Within ML-r2SCAN+rVV10, WFeCl5 (2L) (remark: this method failed a lab check) is found to have a W_sep of 0.214 J/m2.

The (10-14) face of PbSbF7 (space group P-3c1, trigonal) (from the bulk band edges) was studied in ML-HSE06, where its valence band maximum below the vacuum level equals 10.03 eV.

Fe5NiO9 (space group P-1, triclinic) was studied in ML-r2SCAN+U (remark: without LO-TO splitting), where its highest Γ-point phonon frequency equals 658 cm-1.

ULa3K4S8 (space group R-3m, rhombohedral) was studied in ML-r2SCAN+rVV10, where its K0 equals 44.5 GPa.

Within ML-HSE06, oxygen substituting for beryllium in Zn2Be4Te3S3 (space group R3, rhombohedral) (remark: further charges may be stable) is found to have an ε(+/0) − Ev of 0.40 eV.

CaTlAg2F8 (space group Pmmm, orthorhombic) was studied in ML-HSE06, where its predicted band-gap energy equals 0.00 eV.

Rh2YB2 (space group I4/mmm, tetragonal) was studied in ML-r2SCAN, where its intraband plasma frequency equals 4.90 eV.

The (1 0 -1) face of ReNbYO6 (space group P-1, triclinic) was studied in ML-r2SCAN, where its valence band maximum below the vacuum level equals 4.73 eV.

Within ML-r2SCAN+rVV10, the (3 1 -1) face of Ta2Cu3K3Se8 (space group C2/c, monoclinic) is found to have an E_surf of 0.29 J/m2.

Within ML-r2SCAN with HSE06 band edges, the interface between ScB12 and H-terminated diamond (111) (remark: this method failed a lab check) is found to have an n-type Schottky barrier height of 4.82 eV.

Within ML-r2SCAN, the (0 0 1) face of LiO2 (space group Pnnm, orthorhombic) (from the bulk band edges) is found to have a valence band maximum below the vacuum level of 4.83 eV.

Within ML-r2SCAN+rVV10 with HSE06 band edges, a Rh (100) contact to single-layer GeS (remark: this method failed a lab check) is found to have an n-type Schottky barrier height of 0.76 eV.

a TiN (100) contact to single-layer ZrSe2 was studied in ML-r2SCAN+rVV10, where its unrelaxed work of adhesion equals 1.00 J/m2.

Within ML-r2SCAN+rVV10, TlSBr3 (space group P2_1/m, monoclinic) is found to have a formation energy of -0.45 eV/atom.

the a-Ti0.9Si0.1Se2/Ge interface was studied in ML-r2SCAN with hybrid band edges (remark: a learned potential made the glass; this method failed a lab check), where its conduction-band edge of Ti0.9Si0.1Se2 above that of Ge equals 1.20 eV.

non-crystalline Si0.57B0.23P0.2O1.98 was studied in ML-r2SCAN+rVV10 (remark: a learned potential made the glass), where its density equals 2.21 g/cc.